Surrogate-model predictions (not calculations)

ML-r²SCAN gives a neutral tantalum-site vacancy in hexagonal Ta₃Cu₄Ge₂ [P-62m] (at the Ta-rich extreme) a formation energy of 1.55 eV.